Estimated by a model fitted to DFT

Q: What does ML-estimated r2SCAN+rVV10 give for Cu<sub>2</sub>HgSiS<sub>4</sub>(010) (Pmn2<sub>1</sub>)/As<sub>2</sub>Te<sub>3</sub>(001) (C2/m)?
A: The ideal work of separation (W<sub>sep</sub>) is 0.31 J/m2.

Q: What does ML-estimated r2SCAN+rVV10 give for Nb<sub>3</sub>Te(100) (Pm-3n)/Si(110) (Fd-3m) (remark: this method failed a lab check: work of separation)?
A: The ideal work of separation (W<sub>sep</sub>) is 3.23 J/m2.

Task: estimate the ML-estimated r2SCAN+rVV10 result for Co<sub>2</sub>MnSi(110) (Fm-3m)/Ta<sub>3</sub>Al<sub>2</sub>C(110) (P4<sub>1</sub>32).
Answer: ideal work of separation (W<sub>sep</sub>) 3.83 J/m2

Q: What does ML-estimated r2SCAN+rVV10 give for LaZn(110) (Pm-3m)/CaSnO<sub>3</sub>(0001) (R-3) (remark: this method failed a lab check: work of separation)?
A: The ideal work of separation (W<sub>sep</sub>) is 1.1 J/m2.

Task: estimate the ML-estimated r2SCAN+rVV10 result for Ti<sub>3</sub>AlC<sub>2</sub>(0001) (P6<sub>3</sub>/mmc)/WTe<sub>2</sub>(001) (Pmn2<sub>1</sub>).
Answer: ideal work of separation (W<sub>sep</sub>) 2.07 J/m2

Q: What does ML-estimated r2SCAN+rVV10 give for P-3m1 Ag2F(10-10) on Fd-3m Ge(110) (remark: this method failed a lab check: work of separation)?
A: The ideal work of separation (W<sub>sep</sub>) is 1.79 J/m2.

Q: What does ML-estimated r2SCAN+rVV10 give for PdTe(0001) (P6<sub>3</sub>/mmc)/Ir<sub>3</sub>Si(001) (I4/mcm)?
A: The ideal work of separation (W<sub>sep</sub>) is 2.93 J/m2.

Task: estimate the ML-estimated r2SCAN+rVV10 result for Li(111) (Im-3m)/YZn(111) (Pm-3m).
Answer: ideal work of separation (W<sub>sep</sub>) 1.81 J/m2

Task: estimate the ML-estimated r2SCAN+rVV10 result for I41/a SrMoO4(001) on F-43m ZnS(100).
Answer: ideal work of separation (W<sub>sep</sub>) 0.85 J/m2

Task: estimate the ML-estimated r2SCAN+rVV10 result for IrO<sub>2</sub>(100) (P4<sub>2</sub>/mnm)/ZnRh<sub>2</sub>O<sub>4</sub>(110) (Fd-3m) (remark: this method failed a lab check: work of separation).
Answer: ideal work of separation (W<sub>sep</sub>) 2.62 J/m2

Task: estimate the ML-estimated r2SCAN+rVV10 result for Sn(100) (I4<sub>1</sub>/amd)/LaCuOSe(101) (P4/nmm) (remark: this method failed a lab check: work of separation).
Answer: ideal work of separation (W<sub>sep</sub>) 0.63 J/m2

Q: What does ML-estimated r2SCAN+rVV10 give for P63/mcm Hf5Ge3(10-10) on P4/nmm NdOBr(001) (remark: this method failed a lab check: work of separation)?
A: The ideal work of separation (W<sub>sep</sub>) is 0.71 J/m2.